Machine-learning estimates, not calculations

| compound | case | functional | remark | transition level below conduction band (+3/+1) [eV] |
|---|---|---|---|---|
| c-In2O3 | one Sn atom in place of a host In atom and P on the In sublattice on neighbouring sites | estimated HSE06 | shallow levels aren't counted | 0.36 |